Within ML-r2SCAN+rVV10 shifted to the HSE06 gap, Cd₃Ba₄TeBr₄O₈ [P2₁/c] is found to have a limiting efficiency of a 0.5-micrometre-thick solar cell based on the direct absorption spectrum of 0.4 %.

Within ML-r²SCAN, Ag2CuAsS4 [I-4] is found to have a maximum energy harvesting figure of merit of 2.41 GPa.

Within ML-r²SCAN, ScPdZn4 [P6/mmm] is found to have a luminous transmittance T_lum for a 10 nm thin film of 35.7 %.

Within ML-r2SCAN shifted to the HSE06 gap, InPdF₅ [Cmc2₁] is found to have a birefringence at 589 nm of 0.086.

Within ML-r²SCAN, W₂Mo₅Zn₅V₁₂ [Immm] is found to have a ΔHf (incl. SOC) of -0.05 eV atom⁻¹.

Within ML-r2SCAN with spin–orbit coupling, Sc₃LuNa₄Cs₈I₂₄ [P1̄] is found to have a conduction-band spin splitting Δc of 0.0 meV.

AgBa₂C [R3̄m] was studied in ML-r²SCAN, where its lowest bare plasma energy over all polarisations equals 2.18 eV.

Within ML-r²SCAN, Ni₃RhB₂ [C2/m] is found to have an ε″(633 nm) of 18.2.

CuTl₃NaCs₇As₄ [P1̄] was studied in ML-r2SCAN+rVV10, where its predicted minimum vertical gap between the valence and conduction bands equals 0.72 eV.

Within ML-r2SCAN+U, Ti₂FeNiO₆ [P1] is found to have a predicted band gap volume deformation potential of 2.75 eV.

Within ML-r²SCAN, Zr₂N [P6̄2m] is found to have a R(550 nm) of 53.0 %.

a LaScO₃(100) [Pnma]/InSe(0001) [P6̄m2] stack was studied in ML-r2SCAN+rVV10, where its shortest film–substrate distance equals 3.08 Å.